Estimates, from a fitted model

Each compound, then its ML-estimated Debye temperature [K]
As6Ce3Rh20: 292
Rh2Si: 373
LaOsSi3: 378
Ga0.38La1.62Co7: 277
Ca2O6ReY: 483
Pt2CoS4: 299
Nd0.95La0.05Ir2: 228
B2Ir2O7: 534
C2CoSc: 612
Y0.6La0.4Cu0.4Te2: 206
HfIrTiVZr: 260
PtSbSn: 259
Ag2N2OZr2: 346
AlIr3: 316
Ba2CuTe0.2W0.8O6: 342
AgGaP2O7: 452
Ta2Y: 186
AsBaClZn: 260
CrCuO7P2: 494
PtZr2 (I4/mcm, no. 140): 200
LiTlHg3: 105
LuFe1.7Nb0.3: 278
EuFe2Si2: 365
Sr8Ga4.73Si41.27: 424
O6RbRe2: 333
F13H4Sr2V: 305
AuCTi2: 369
Se3SnTl4: 134
Li3Gd: 212
Nb5Ti2: 259
AsCFe2La: 359
CuGdTe3Zn: 191